Learned estimates of DFT results for known or invented materials (not calculations)

ML-r2SCAN+U predicts that rubidium magnesium chromium fluoride (Rb<sub>2</sub>MgCrF<sub>6</sub>) (space group #139) has a predicted energy band gap of 2.07 eV.